Properties predicted by machine learning for known or invented materials:

ML-HSE06 gives Ac₂ScMoO₆ in R3c an estimated energy band gap of 2.89 eV. ML-HSE06 gives the (011) surface plane of Cu₆P₂Os₃O₁₇ in P-1 (from the bulk band edges) a valence band maximum below the vacuum level of 6.65 eV. ML-r2SCAN+rVV10 predicts that amorphous Si64Zn20La16 oxynitride with 40% N (remark: a learned potential made the glass) has an energy of formation ΔE_f of -2.15 eV atom⁻¹. ML-r2SCAN+D3 gives non-crystalline gallium-germanium-tellurium (3 at.% Ga, 9 at.% Ge and 88 at.% Te) (remark: a learned potential made the glass) a per-atom formation energy of 0.07 eV atom⁻¹. ML-r2SCAN+rVV10 predicts that the (211) surface plane of ordered SrSe₀.₇₅S₀.₂₅ in Pm-3m has a valence band maximum below the vacuum level of 4.56 eV. ML-r2SCAN+rVV10 with HSE06 band edges gives the point defect Li_Be in Cd₄BeSe₅ in I-4 (in the growth environment that most promotes this defect) (remark: further charges may be stable) a defect formation enthalpy with the Fermi energy at midgap of 0.23 eV. ML-r2SCAN predicts that HfIr₄Zn₂Sn in P4/mmm has a compression modulus of 229 GPa. ML-r2SCAN+rVV10 with HSE06 band edges gives W(110) on ThO2(111) (fluorite structure) a φ_Bn of 2.04 eV. ML-r2SCAN+rVV10 with HSE06 band edges gives a cubic VN (100) contact on hexagonal AlN (11-20) (remark: this method failed a lab check) a φ_Bn of 2.88 eV. ML-r2SCAN with HSE06 band edges predicts that Na on As's site in NaAs in P21/c (in the growth that favours it most) (remark: further charges may be stable) has a defect formation enthalpy with the Fermi energy at midgap of 1.52 eV. ML-r2SCAN gives Ba5Mn10Mo3W2O30 in P63/m a shear modulus μ of 43.8 GPa. ML-r2SCAN predicts that lithium scandium tetrafluoride in I4₁/a has a compression modulus of 97 GPa.